Estimates for ideal, clean interfaces

Crystal & Method & Remark & Ideal work of separation (W$_{sep}$) [J/m^2] \\
\hline
BaZnF$_4$(010)/GaO$_2$H(100) & surrogate r2SCAN+rVV10 & - & 0.48 \\
Pt$_3$Si(11$\bar{1}$)/Mg$_2$PN$_3$(100) & surrogate r2SCAN+rVV10 & this method failed a lab check: work of separation & 1.63 \\
Hf$_2$Si(101)/α-W(100) & surrogate r2SCAN+rVV10 & - & 5.31 \\
Fd-3m YPt2(110) on F-43m GaAs(110) & surrogate r2SCAN+rVV10 & this method failed a lab check: work of separation & 1.69 \\